Predictions of a model fitted to DFT for real and hypothetical materials (not calculations).

Calculations on Mo2N (#162) with ML-PBEsol yield a shear elastic modulus of 135 GPa.

Calculations on DyBiGeO5 (#61) with ML-r²SCAN yield a hole effective mass of 5.2 m₀.

Calculations on the ScNi2Ge2(101) surface (#139) with ML-r²SCAN yield a WF of 3.88 eV.

With ML-HSE06, we obtain for BeTaCN (#129) a predicted energy gap of 0.00 eV.

Calculations on the (010) surface of Al4S9 (Pca21) with ML-r2SCAN+rVV10 yield a surface energy σ of 0.17 J/m^2.

Calculations on Rb2Pb2Se3 (P21/c) (at 300 K) with ML-r2SCAN+rVV10 yield a lattice thermal conductivity κ_pure of isotopically pure material of 0.43 W/m·K.

Calculations on Bi2SiTe4 (#166) with ML-r2SCAN+rVV10 yield a me* of 0.200 m₀.

With ML-HSE06 on a learned potential's paths, we obtain for O migration by the vacancy mechanism in C9H16O4 (C2/c) (charge: -2, path: the easiest) a migration barrier of 1.15 eV.

With ML-r²SCAN, we obtain for KZrO(PO4) (#2) a shear elastic modulus of 37.4 GPa.

Calculations on P63mc AlN(10-10) on R-3m Sb2Te2Se(0001) with ML-r2SCAN+rVV10 with HSE06 band edges yield a valence-band edge of AlN above that of Sb2Te2Se of -1.71 eV.

Calculations on glassy silicon sodium oxynitride (Si0.72Na0.28O0.12N0.973) with ML-r2SCAN+rVV10 (remark: a learned potential made the glass) yield a Young's modulus of 158 GPa.

Calculations on an InxGa1−xAs (x = 0.8125)/In0.8125Al0.125Ga0.0625As heterostructure on GaAs(110) with ML-HSE06 + spin-orbit coupling (remark: this method failed a lab check) yield a conduction-band edge of In0.8125Al0.125Ga0.0625As above that of In0.8125Ga0.1875As of 0.13 eV.

Calculations on Cu replacing Sn (Cu_Sn) in MgSrSn2As4 (#82) with ML-HSE06 (remark: further charges may be stable) yield a charge-state transition level (+/0) referenced to the VBM of 0.12 eV.

With ML-r2SCAN+U, we obtain for K2TiTeO6 (#164) a K0 of 66 GPa.

With ML-HSE06 + spin-orbit coupling, we obtain for a ZnxMg1−xSe (x = 0.75)/AlAs1−xSbx (x = 0.8125) heterostructure on GaAs(110) (remark: this method failed a lab check) a valence-band edge of Zn0.75Mg0.25Se above that of AlAs0.1875Sb0.8125 of -1.83 eV.

Calculations on interstitial Mn in HfGeO4 (I41/a) with an ML model of the study of a defect (r2SCAN, against HSE06's band edges) (remark: further charges may be stable) yield a formation energy of the defect with the Fermi level at mid-gap, under growth conditions that favour it of 3.27 eV.